# Estimates from a network trained on simulations for possibly hypothetical materials (not simulated directly)

With ML-r2SCAN meta-GGA, we obtain for Sc$_5$In$_3$Co$_{21}$Ge$_2$B$_6$ [C2] a first (lowest) plasmon energy of 16.5 eV.
With ML-r2SCAN meta-GGA, we obtain for Mg$_8$NiBi$_2$ [C2/m] a first (lowest) plasmon energy of 12.0 eV.
Calculations on Ti$_2$SnCo [P4/mmm] with ML-r2SCAN meta-GGA yield a first (lowest) plasmon energy of 16.0 eV.
With ML-r2SCAN meta-GGA, we obtain for HfZrWPd [P4mm] a first (lowest) plasmon energy of 14.0 eV.
Calculations on Ca$_2$BiZn$_6$ [P$\bar{3}$m1] with ML-r2SCAN meta-GGA yield a first (lowest) plasmon energy of 12.0 eV.
Calculations on Ta$_4$InCu$_2$AsS$_{13}$ [P1] with ML-r²SCAN+rVV10 yield a first (lowest) plasmon energy of 20.0 eV.
With ML-r2SCAN meta-GGA, we obtain for Mo$_4$ZnGeC$_2$ [P$\bar{6}$m2] a first (lowest) plasmon energy of 21.2 eV.
Calculations on Zr$_6$Ir$_7$Ga$_{16}$ [Fm$\bar{3}$m] with ML-r2SCAN meta-GGA yield a first (lowest) plasmon energy of 18.0 eV.
With ML-r2SCAN meta-GGA, we obtain for LaRh$_3$In$_2$ [Cmmm] a first (lowest) plasmon energy of 11.5 eV.
With ML-r2SCAN meta-GGA, we obtain for Y$_2$Rh$_5$InSi$_2$ [P4/mbm] a first (lowest) plasmon energy of 15.6 eV.
Calculations on Ta$_2$MnRh [Fm$\bar{3}$m] with ML-r2SCAN meta-GGA yield a first (lowest) plasmon energy of 16.1 eV.
Calculations on Ti$_3$Cu$_3$Pd$_8$Au$_{14}$ [Pmmn] with ML-r2SCAN meta-GGA yield a first (lowest) plasmon energy of 17.6 eV.
Calculations on ordered ScSb$_{0.5}$P$_{0.5}$ [P6$_3$/mmc] with ML-r²SCAN+rVV10 yield a first (lowest) plasmon energy of 16.7 eV.
With ML-r2SCAN meta-GGA, we obtain for Ta$_4$NGe [P4/mcc] a first (lowest) plasmon energy of 21.1 eV.
Calculations on CaCuZnHg$_2$ [I$\bar{4}$m2] with ML-r2SCAN meta-GGA yield a first (lowest) plasmon energy of 9.7 eV.
Calculations on VSi6Ag8SbAu4 [R3m] with ML-r²SCAN+rVV10 yield a first (lowest) plasmon energy of 13.3 eV.
Calculations on HfNiAuGa [P$\bar{3}$m1] with ML-r2SCAN meta-GGA yield a first (lowest) plasmon energy of 14.2 eV.
With ML-r2SCAN meta-GGA, we obtain for Ca$_2$Sc$_4$PdRhAu$_2$ [R3m] a first (lowest) plasmon energy of 11.4 eV.
With ML-r2SCAN meta-GGA, we obtain for Y5Pt2Sb [I4/mcm] a first (lowest) plasmon energy of 13.3 eV.
With ML-r2SCAN meta-GGA, we obtain for La$_2$MgAu$_3$Al$_4$ [P$\bar{4}$m2] a first (lowest) plasmon energy of 12.8 eV.
With ML-r2SCAN meta-GGA, we obtain for Co$_4$Si$_7$BiPd$_{12}$ [Pmmm] a first (lowest) plasmon energy of 18.0 eV.
Calculations on La$_{40}$Zn$_3$Ga$_2$Pd$_{10}$ [C2/m] with ML-r2SCAN meta-GGA yield a first (lowest) plasmon energy of 10.6 eV.
With ML-r2SCAN meta-GGA, we obtain for Mo$_2$CoAl [P4/mmm] a first (lowest) plasmon energy of 20.9 eV.
With ML-r2SCAN meta-GGA, we obtain for Hf$_5$Ru$_4$Mg [P4/mmm] a first (lowest) plasmon energy of 13.6 eV.